Estimates, from a fitted model

Columns: ML-estimated band gap [eV]; ML-estimated static permittivity
K4Pt3S14 = 1.73 8.9
Ba2.8Cd0.2Ta2S8 = 1.66 35.7
TlAlTe2 = 1.27 24.4
MnC0.95Ge0.05O3 = 4.97 8.7
Cs3Yb2Gd3Mg3S12 = 2.62 11.9
ordered RbTe0.5S1.5 [P21/c, #14] = 2.24 8.2
Ba8Fe2TiSe14 = 0.80 14.8
Zn4.7GaSn0.3O7 = 3.08 9.3
PrBiP2O8 = 4.41 17.3
CsInF4 = 6.91 8.0
ZnC2P2(OF)6 = 7.02 4.50
ordered Mg0.5Cd0.5O = 3.57 13.3
Mg0.9Ge0.1Se = 3.35 21.2
Zn2OsWO7 = 1.30 22.3
Ag2CoGeS0.8Se3.2 = 1.33 11.6
CsTl0.81Ag0.09Cl3 = 2.20 10.0
K2Rh0.03Pd0.97C2 = 2.52 10.0
K12Pb3As2S12 = 2.13 9.8
CrSnTe3 = 0.20 19.0
Ag2C2O5 = 3.75 8.4
AsLiP2 = 1.65 10.5
RbPrGeTe4 = 1.14 12.7
MnAl1.25Ga0.75O4 [Fd-3m, #227] = 4.34 9.2
Te3As2O2.25S0.75F12 = 3.30 8.4